## amorphous (SiO2)0.684(Nb2O5)0.316
ML-r²SCAN with HSE06's shift results
remark: a learned potential made the glass; this method failed a lab check
predicted E_Tauc: 4.58 eV